# Properties predicted by machine learning for possibly hypothetical materials

Calculations on K3ScP2 (Ibam) with ML-r²SCAN and r²SCAN+rVV10 yield an electronic permittivity of 5.11.
Calculations on RhSi3P3 (P21, monoclinic) with ML-r²SCAN yield an electronic permittivity of 15.2.
With ML-HSE06, we obtain for C14H9BrN2O2 (P21, monoclinic) an electronic permittivity of 3.12.
Calculations on CsVO(NO4) (P212121, orthorhombic) with ML-HSE06 yield an electronic permittivity of 2.51.
Calculations on Cd2P2O7 (C2/m) with ML-r²SCAN yield an electronic permittivity of 3.00.
Calculations on beta-calcium pentafluoroaluminate with ML-HSE06 yield an electronic permittivity of 1.94.
With ML-HSE06, we obtain for K2NaPaSe4 (P2/m, monoclinic) an electronic permittivity of 4.73.
Calculations on LiH4IS6·H2S (P-1, triclinic) with ML-r²SCAN and r²SCAN+rVV10 yield an electronic permittivity of 4.22.
Calculations on K4MnAtO6 (I23, cubic) with ML-HSE06 yield an electronic permittivity of 3.06.
Calculations on ZnIn2HgP2S2 (C222, orthorhombic) with ML-r²SCAN yield an electronic permittivity by r2SCAN of 8.5.
With ML-r²SCAN and r²SCAN+rVV10, we obtain for RbYTe2 (R-3m, rhombohedral) an electronic permittivity of 5.75.
With ML-r²SCANh, we obtain for Tl2Ti3O7 (P-1) an electronic permittivity of 5.00.